To the reader: each result here is what a machine-learned model estimates the named functional would give, not a calculation or measurement. Some random noise has been added.

For the film-substrate work of separation (including relaxation, with the impurity remaining on the surface where it is more stable) of the CuAu (101)-on-Li3PO4 (110) interface carrying a sheet density of 6.5e14 F atoms per cm² (remark: not checked against measurements), ML-r2SCAN yields 0.39 J/m^2.
At the ML-r2SCAN level, the relaxed separation work (lower of the values for leaving the impurity on the film or on the substrate) for the Cu (111)/LiNbO3 (11-20) junction incorporating 3.7e14 atoms/cm² of O (remark: not checked against measurements) is 1.1 J/m^2.
The table lists the ML-r2SCAN work of separation for a film of Au (001) on B-terminated NbB2 (0001) with Zr at 1/3 monolayer coverage at the interface (remark: not checked against measurements) as 2.5 J/m^2.
System: the interface between Nb (110) and TiN (110) containing a sheet density of 9.1e14 P atoms per cm² (remark: this method has passed no lab check, and failed one on pairs that react); functional: ML-r²SCAN+rVV10; relaxed separation work (lower of the values for leaving the impurity on the film or on the substrate): 1.76 J/m^2.
Using ML-r2SCAN, we find that the interfacial work of separation for PdCoO2 (01-12) coated with Pd (111), with O at 7.7 atoms per nm² at the boundary (remark: not checked against measurements) is 1.13 J/m^2.
The table lists the ML-r2SCAN relaxed separation work for the Ir (001)/LaAlO3 (11-20) junction incorporating O at a coverage of 0.50 ML (remark: not checked against measurements) as 1.4 J/m^2.
Turning to Ta (110) on bixbyite-structured In2O3 (110) with H impurities at 1.4e15 cm⁻² trapped beneath the film (remark: not checked against measurements), the ML-r2SCAN separation energy per unit area (after relaxation, impurity kept on the side that minimizes the energy) amounts to 1.4 J/m^2.
For a layer of Cu (111) on a substrate of Ni2Si (210) with 4.8 Cl atoms per square nanometre sandwiched between them (remark: this method has passed no lab check, and failed one on pairs that react), ML-r²SCAN+rVV10 gives the work of separation after relaxation as 0.7 J/m^2.
For the W (110)/V2C (111) interface with 7.8e14 B atoms per square centimetre (remark: not checked against measurements), ML-r2SCAN gives the relaxed work of separation (impurity left on the energetically preferred surface) as 5.04 J/m^2.
What does ML-r2SCAN give for the work of separation of CuPd (110) bonded to PtCoO2 (01-12) with 5.8 atoms of H per square nanometre in between (remark: not checked against measurements)? about 1.32 J/m^2.
The entry for the interface between Ru (0001) and BaSO4 (100) containing B at 7.8 atoms per nm² (remark: not checked against measurements) records the ML-r2SCAN relaxed interfacial work of separation as 0.53 J/m^2.
For Sn (100) on Mo-terminated Mo2B (001) with 8.7 N atoms per square nanometre where the two meet (remark: not checked against measurements), the ML-r2SCAN relaxed separation work (lower of the values for leaving the impurity on the film or on the substrate) is 0.8 J/m^2.
ML-r²SCAN+rVV10 work of separation after relaxation for Pd (111) on baddeleyite-structured HfO2 (111) with 1.3e15 F atoms per square centimetre where the two meet (remark: this method failed a lab check: a work of adhesion's change between two substrates): about 1.53 J/m^2.
For the W (110)-on-Nb2O5 (111) interface carrying C at 13.9 atoms per nm² (remark: this method failed a lab check: a work of adhesion's change between two substrates), ML-r²SCAN+rVV10 gives the relaxed separation work as 0.45 J/m^2.
The value we adopt for the ML-r2SCAN relaxed separation work of Cu (111) on corundum-structured Al2O3 (0001) with a sheet density of 8.9e14 Cl atoms per cm² where the two meet (remark: not checked against measurements) is 0.5 J/m^2.
